Approximate values from a learned model for known or invented materials

Task: estimate the ML-r²SCAN with HSE06 band edges result for a S atom occupying an O lattice site in Ga$_{3}$O$_{3}$(PO$_{4}$) (R3m) (remark: further charges may be stable).
Answer: donor level (+1/0) above E$_{v}$ 1.72 eV

Task: estimate the ML-r²SCAN+rVV10 result for Sr$_{5}$InBi$_{2}$ (Pbam).
Answer: predicted band gap 0.00 eV

Task: estimate the ML-HSE06 + SOC result for the Zn$_{0.5}$Cd$_{0.5}$S/In$_{0.5625}$Al$_{0.25}$Ga$_{0.1875}$As$_{0.1875}$P$_{0.8125}$ heterojunction on GaAs(001) (remark: this method failed a lab check).
Answer: CBO (second layer − the first layer) 0.41 eV

Q: What does ML-r²SCAN give for Sr$_{3}$Sn$_{2}$O$_{7}$ (Cmc2$_{1}$)?
A: The electron effective mass is 0.39 m₀.